Machine-learning estimates, not calculations

According to ML-HSE06, a pair made of boron replacing carbon and magnesium replacing silicon in 4H-SiC has a binding energy Eb (B_C^{×} + Mg_Si^{•} → (B_C–Mg_Si)^{•}, energy released on pairing) of 1.51 eV.
According to estimated HSE06, N on B's site next to Nb on B's site in h-BN [P63/mmc] has a binding energy Eb (n-type limit, EF = Ec, energy released on pairing) of 2.29 eV.
At the ML-estimated HSE06 level, a pair made of oxygen replacing nitrogen and interstitial chromium in wurtzite GaN [P63mc] shows a binding energy Eb (O_N^{•} + Cr_i^{×} + e⁻ → (O_N–Cr_i)^{×}, energy released on pairing) of 0.37 eV.
According to ML-predicted HSE06, a pair made of aluminum replacing germanium and magnesium replacing germanium in quartz-type GeO2 has a binding energy Eb (Al_Ge′ + Mg_Ge′′ → (Al_Ge–Mg_Ge)′′′, energy released on pairing) of -1.64 eV.
At the ML-predicted HSE06 level, a pair made of silicon replacing gallium and tantalum replacing gallium in ZB GaAs shows a binding energy Eb (neutral defects, energy released on pairing) of 0.09 eV.
At the estimated HSE06 level, a pair made of aluminum replacing germanium and nickel replacing silicon in zinc blende SiGe (chemically ordered alloy) shows a binding energy Eb (EF = Ev + Eg/2, energy released on pairing) of 0.23 eV.
At the ML-HSE06 level, Ni on C's site next to P on C's site in C [Fd-3m] shows a binding energy Eb (Ni_C′′ + P_C^{•} → (Ni_C–P_C)′, energy released on pairing) of 2.72 eV.
At the ML-estimated HSE06 level, a pair made of magnesium replacing aluminum and interstitial chlorine in alpha-Al2O3 shows a binding energy Eb (neutral defects, energy released on pairing) of 3.46 eV.
According to ML-predicted HSE06, a pair made of rhenium replacing indium and interstitial nickel in bixbyite In2O3 [Ia-3] has a binding energy Eb (neutral defects, energy released on pairing) of 0.52 eV.
At the ML-predicted HSE06 level, a pair made of carbon replacing zirconium and silicon replacing zirconium in monoclinic ZrO2 shows a binding energy Eb (C_Zr′′′′ + Si_Zr′ → (C_Zr–Si_Zr)′′′′′, energy released on pairing) of 0.64 eV.
According to estimated HSE06, a pair made of carbon replacing lanthanum and interstitial copper in A-type La2O3 has a binding energy Eb (C_La′′′′ + Cu_i′ → (C_La–Cu_i)′′′′′, energy released on pairing) of 2.2 eV.
At the ML-predicted HSE06 level, a pair made of substitutional calcium and interstitial hydrogen in diamond-cubic Ge shows a binding energy Eb (Ca_Ge^{×} + H_i^{•} → (Ca_Ge–H_i)^{•}, energy released on pairing) of 1.05 eV.
At the surrogate HSE06 level, a pair made of yttrium replacing hafnium and a vacancy on the zirconium sublattice in hafnium zirconium oxide (HfZrO4) [Pc] (chemically ordered alloy) shows a binding energy Eb (Y_Hf′ + V_Zr′ → (Y_Hf–V_Zr)′′, energy released on pairing) of 0.18 eV.
At the ML-predicted HSE06 level, a pair made of interstitial chromium and interstitial fluorine in Si-I shows a binding energy Eb (neutral defects, energy released on pairing) of 1.73 eV.
According to estimated HSE06, interstitial C next to interstitial H in HfO2 [Pca21] has a binding energy Eb (C_i′′ + H_i′ → (C_i–H_i)′′′, energy released on pairing) of 0.4 eV.
At the ML-predicted HSE06 level, a pair made of sulfur replacing oxygen and yttrium replacing magnesium in magnesium oxide (MgO) [Fm-3m] shows a binding energy Eb (S_O^{×} + Y_Mg^{•} → (S_O–Y_Mg)^{•}, energy released on pairing) of -0.01 eV.